compound  space group  theory  colour CIELAB (L*)
ZrPd2Pt  Cmcm, orthorhombic  ML-r²SCAN  80.0